Approximate values from a learned model (not simulated directly)

[ML-r2SCAN and HSE06] TlHSO₄ (P2₁/m, No. 11): static k value = 12.6
[ML-r²SCAN] Na3LiU4Nb3VO24 (C2): static k value = 19.7
[ML-r2SCAN+rVV10 and HSE06] Ag₃TaSe₃S (R3m, No. 160): static k value = 5.10
[ML-r2SCAN0] Cd₂ZnSi₂O₇ (P2/m, No. 10): static k value = 8.0
[ML-r2SCAN+U and HSE06] FeGa₂SeO₈ (Cmmm, No. 65): static k value = 18.5
[ML-r2SCAN and r2SCAN+rVV10] Ag₃Ga₃SiSe₈ (P4̄, No. 81): static k value = 9.8
[ML-r2SCANh] Sr₂₆PbO₂₇ (strontium lead oxide) (Fm3̄m, No. 225): static k value = 21.6
[ML-r2SCAN+U, with HSE06's ε∞] MgCd₉O₁₀ (magnesium cadmium oxide) (P1̄, No. 2): static k value = 17.3